A fitted model's guesses for real and hypothetical materials

Y$_2$CuPtO$_6$ (Pca2$_1$)
functional: ML-r²SCAN
energy of formation: -2.3 eV/atom